Estimates, from a fitted model

# ML-estimated specific resistance [μΩ·cm]; ML-estimated melting point [K]; ML-estimated Debye temperature [kelvin]; ML-estimated mean atomic volume [Å³ per atom]; ML-estimated highest phonon frequency [cm⁻¹]
Co$_{3}$NiN: 75 1358 405 10.33 601
Yb$_{4}$Co$_{2}$InGe$_{4}$: 121 1399 244 19.40 266
Au$_{2}$Zn$_{2}$Sr: 18.1 1107 184 21.0 171
Cr$_{2}$Zr$_{2}$N$_{3}$: 142 2179 543 11.43 604
NiRu$_{3}$S$_{6}$: 410 1367 376 15.38 420
Al2W3C [P4132]: 172 2085 284 13.30 654
Y$_{2}$Mg$_{17}$: 22.6 986 388 24.1 293
FeInSe: 245 1005 215 20.2 249
LaIr$_{4}$P$_{2}$: 105 1974 277 16.25 410
YbCd3 [Pm-3m]: 19.9 991 192 23.7 145
Ca$_{2}$Re$_{2}$O$_{7}$: 210 1797 475 12.01 738
GdRu$_{3}$N: 79 1987 378 14.11 466
AsIn$_{3}$: 64 585 169 25.5 157
CaMgZn: 17.1 853 307 24.8 249
LiZrTe$_{2}$: 102 1473 227 24.5 289
BaNiAl$_{3}$: 47.3 1270 328 21.3 318
PbMg3N: 168 1266 337 17.16 406
Ti$_{6}$Ni$_{16}$P$_{7}$: 212 1595 437 11.90 435
WGa$_{2}$: 76 1465 327 15.54 265
YLa$_{10}$Ni$_{2}$: 188 933 148 32.9 153
NPbRu$_{2}$Y: 103 1664 260 16.50 596
LaVPt3: 90 1776 218 17.80 244
CaGaPd: 22.6 1211 251 20.1 223
YGaAu: 55 1565 276 20.3 205